These calculated values have been blurred a little, so none is exact

Calculations on Zr on Hf's site next to interstitial Li in monoclinic HfO2 with approximate HSE06 (remark: some electrons of Zr_Hf–Li_i(-1) may be the host's own; some electrons of Li_i(-1) may be the host's own) yield a pair binding energy for a Fermi level at the conduction band's bottom of 0.1 eV.
With approximate HSE06, we obtain for N on the O site next to a H atom at an interstitial site in hexagonal La2O3 [P-3m1] a binding energy with the Fermi level at the conduction band's bottom of -0.4 eV.
With approximate HSE06, we obtain for the Ti_Si-C_i complex in 4H-SiC a binding energy of the complex formed via Ti_Si(0) + C_i(-1) → Ti_Si–C_i(-1) of 1.83 eV.
Calculations on B on Si's site next to C on O's site in α-quartz SiO2 with approximate HSE06 yield an energy lowering upon pairing, B_Si(-1) + C_O(0) → B_Si–C_O(-1) of 0.3 eV.
Calculations on the Li_Ga-P_N pair in wurtzite GaN with approximate HSE06 (remark: Li_Ga–P_N can rearrange into a lower defect) yield a neutral binding energy of 1.43 eV.
With approximate HSE06, we obtain for Al on the Zr site next to a N_O substitution in monoclinic ZrO2 [P21/c] (remark: Al_Zr–N_O(+4) has rearranged away from the named sites) a fixed-charge binding energy for Al_Zr(0) + N_O(+4) → Al_Zr–N_O(+4) of 3.3 eV.
Calculations on Ga on In's site next to interstitial F in bixbyite In2O3 with approximate HSE06 (remark: Ga_In–F_i(+1) can rearrange into a lower defect; Ga_In–F_i(+1) is lower with its parts further apart; Ga_In–F_i can rearrange into a lower defect; F_i(+1) can rearrange into a lower defect; F_i can rearrange into a lower defect) yield a pair binding energy at total charge +1 of 0.27 eV.
With approximate HSE06, we obtain for the Sn-on-Ge substitution and one F atom in an interstitial position on neighbouring sites in SiGe, ordered as zinc blende (the real alloy is random) (remark: Sn_Ge(0) can rearrange into a lower defect; F_i can rearrange into a lower defect) a binding energy (positive if they attract) (Fermi level at mid-gap) of 0.11 eV.